Learned estimates of DFT results for possibly hypothetical materials

Ba1 Mg1 Sr14 in Amm2 was studied in ML-r2SCAN meta-GGA, where its sunlight absorbed by an opaque piece equals 32 %.